Surrogate-model predictions

ML-HSE gives the (Li_C–Mg_Si) defect complex in 4H-silicon carbide a binding energy (positive if they attract) (Li_C(0) + Mg_Si(-1) → Li_C–Mg_Si(-1)) of 2.29 eV.